Rough figures, taken from calculations and perturbed at random

α-quartz SiO2, As at a site normally held by Si directly beside S on the O sublattice
functional: approximate HSE06
(0/-1) level measured from the valence band maximum: 4.56 eV

sapphire (Al2O3), nearest-neighbor pair of F on the O site and C replacing an O atom
functional: approximate HSE06
remark: C_O–F_O(-1) has rearranged away from the named sites
ε(-1/-3) referenced to the valence band edge: 7.6 eV

β-Si3N4, Cr on interstitial sites, q = +1, unpaired electrons: 5
functional: approximate HSE06
migration energy (along [0 0 1]): 0.33 eV

ZnTe, P interstitial, q = +1, zinc-blende
functional: approximate r2SCAN
rate-limiting migration barrier (in all three dimensions): 0.88 eV

SiGe, Sn_i, q = +2, ordered zinc-blende
functional: approximate HSE06
remark: In r2SCAN, at the highest saddle, a mostly empty level lies below the host's valence edge, so the defect may not quite hold this charge there; At the highest saddle the closed shell isn't the lowest electronic state
migration barrier (in all three dimensions): 1.88 eV

monoclinic ZrO2, complex of an Al atom occupying a Zr site and a V_O vacancy
functional: approximate HSE06
pair binding energy for a Fermi level at mid-gap: 1.02 eV

ZrSiO4 (I41/amd), F on O's site next to interstitial H
functional: approximate HSE06
equilibrium binding energy at mid-gap: 0.36 eV

beta-Ga2O3 (C2/m), iron at a gallium site paired with zinc in place of one gallium atom
functional: approximate HSE06
+2/+1 charge-state transition energy above the VBM: 0.52 eV

3C-SiC, Be_i^+2
functional: approximate r2SCAN
diffusion barrier (in all three dimensions): 2.39 eV

bixbyite In2O3 (Ia-3), Mg_In-Sn_In pair
functional: approximate HSE06
binding energy of the pair in charge state 0: 0.74 eV

La2O3 (P-3m1), Y(La) diffusing via V(La) in the -3 charge state, hexagonal
functional: approximate r2SCAN
energy barrier for diffusion (excluding formation) (within the (0 0 1) plane): 2.39 eV

polar orthorhombic HfO2, Ta substituting for Hf paired with one N atom in place of a host O atom at nearest-neighbour distance
functional: approximate HSE06
remark: some electrons of N_O–Ta_Hf(-6) may be the host's own; N_O–Ta_Hf(-6) may not be converged; some electrons of N_O–Ta_Hf(-8) may be the host's own; N_O–Ta_Hf(-8) may not be converged
-6/-8 thermodynamic level (from VBM): 6.28 eV